- Ho2FeGa in P4/mmm: ML-r2SCAN shear elastic modulus 37 GPa
- orthorhombic RuBiAgO4 in Pnma: ML-r2SCAN+rVV10 shear elastic modulus 37 GPa
- orthorhombic Ga4Pt2AlSr in Amm2: ML-r2SCAN shear elastic modulus 38 GPa
- Ac8Cu7NiO20 in P-1: ML-r2SCAN shear elastic modulus 58 GPa
- Rh5Ru2O12 in I-4m2: ML-r2SCAN shear elastic modulus 86 GPa
- HfMn8ZnCrMo in P-1: ML-r2SCAN shear elastic modulus 73 GPa
- rhombohedral Ti6Sc6Ce2Ge9 in R-3m: ML-r2SCAN shear elastic modulus 62 GPa
- cubic NiCoAgCu in F-43m: ML-r2SCAN shear elastic modulus 48 GPa
- tetragonal TaNaRb2Se4 in I-42m: ML-r2SCAN+rVV10 shear elastic modulus 9 GPa
- orthorhombic Pt3Cu2Al2Y in Amm2: ML-r2SCAN shear elastic modulus 59 GPa
- hexagonal Co2La2Br in P-6m2: ML-r2SCAN shear elastic modulus 21 GPa
- tetragonal CuTa4Ge in I422: ML-r2SCAN shear elastic modulus 127 GPa
- orthorhombic CuPd3 in Cmmm: ML-PBEsol shear elastic modulus 60 GPa
- triclinic Yb2CuS2O14Te2 in P-1: ML-r2SCAN shear elastic modulus 33 GPa
- orthorhombic Hf2LaO4N in Cmcm: ML-r2SCAN shear elastic modulus 71 GPa
- monoclinic Be5ZnI12 in C2: ML-r2SCAN shear elastic modulus 4.7 GPa